Approximate values from a learned model for real and hypothetical materials

With ML-r2SCAN+U, we obtain for PtCr2O6 [#25] a reflectance at the dip minimum of 18.8 %. Calculations on Ta2CoN2 [#139] with ML-r2SCAN yield a reflectance at the dip minimum of 40.3 %. With ML-r2SCAN, we obtain for Sr3Y6Pt8Rh6 [#139] a reflectance at the dip minimum of 44.4 %. With ML-r2SCAN, we obtain for CoRu4Al5 [#123] a reflectance at the dip minimum of 33.0 %. Calculations on Ti5Nb5Co8Au2 [#123] with ML-r2SCAN yield a reflectance at the dip minimum of 51.3 %. With ML-r2SCAN, we obtain for Sc4SeS4 [#12] a reflectance at the dip minimum of 7.6 %. Calculations on SrZn2Ge [#129] with ML-r2SCAN yield a reflectance at the dip minimum of 47.9 %. With ML-r2SCAN, we obtain for TiCo2Ga2 [#59] a reflectance at the dip minimum of 48.5 %. With ML-r2SCAN, we obtain for Mg4CuAu3 [#25] a reflectance at the dip minimum of 72.0 %. Calculations on Sr2Ca2Ni2AgSn [R3m] with ML-r2SCAN+rVV10 yield a reflectance at the dip minimum of 45.6 %. With ML-r2SCAN, we obtain for Sc6Zn2YO [#225] a reflectance at the dip minimum of 46.8 %. With ML-r2SCAN, we obtain for ZrPt4Al3 [P4/mmm] a reflectance at the dip minimum of 43.0 %. Calculations on SrCa4Mn4Al12Cr5 [#204] with ML-r2SCAN yield a reflectance at the dip minimum of 47.1 %. Calculations on Ba2Ag3Al4Ge [#115] with ML-r2SCAN yield a reflectance at the dip minimum of 49.3 %. Calculations on Sr4PtAu3 [#25] with ML-r2SCAN yield a reflectance at the dip minimum of 35.3 %. Calculations on Al7VGa7Si [#115] with ML-r2SCAN yield a reflectance at the dip minimum of 69.6 %.